Machine-learning estimates, not calculations

Within estimated r2SCAN+rVV10, Pd (111) in contact with Si-terminated A15-structured Mo3Si (110) (remark: this method has passed no lab check, and failed one on pairs that react) is found to have a reversible work per unit area to separate the interface into two free surfaces of 4.47 J/m². Within estimated r2SCAN+rVV10, Al (110) on AcH2 (110) is found to have a work per unit area to separate the interface into two free surfaces of 1.05 J/m². TiRe (100) on ThOTe (001) was studied in estimated r2SCAN+rVV10 (remark: this method failed a lab check: work of separation), where its work per unit area to separate the interface into two free surfaces equals 1.56 J/m². Within estimated r2SCAN+rVV10, In (110) on OsAl2 (110) (remark: this method failed a lab check: work of separation) is found to have a work per unit area to separate the interface into two free surfaces of 2.08 J/m². Within estimated r2SCAN+rVV10, Ni3Sn4 (001) on Ti3AlC (100) is found to have a work per unit area to separate the interface into two free surfaces of 3.3 J/m². Cs (100) on Rb2Te (110) was studied in estimated r2SCAN+rVV10 (remark: this method failed a lab check: work of separation), where its work per unit area to separate the interface into two free surfaces equals 0.19 J/m². Ti (0001) on V3Sn (100) was studied in estimated r2SCAN+rVV10, where its work per unit area to separate the interface into two free surfaces equals 4.3 J/m². I4/m Ta4N5(100) on P63/mmc Ta2GaC(0001) was studied in estimated r2SCAN+rVV10, where its work per unit area to separate the interface into two free surfaces equals 3.81 J/m². Within estimated r2SCAN+rVV10, Au (111) on NdZn (111) is found to have a work per unit area to separate the interface into two free surfaces of 2.99 J/m². Within estimated r2SCAN+rVV10, LaPd3 (110) on SrIn2P2 (10-10) (remark: this method failed a lab check: work of separation) is found to have a work per unit area to separate the interface into two free surfaces of 1.78 J/m². Within estimated r2SCAN+rVV10, Cu (100) on Pt (110) is found to have a work per unit area to separate the interface into two free surfaces of 3.83 J/m². Ag (110) on RbSmS2 (10-14) was studied in estimated r2SCAN+rVV10 (remark: this method failed a lab check: work of separation), where its work per unit area to separate the interface into two free surfaces equals 0.97 J/m².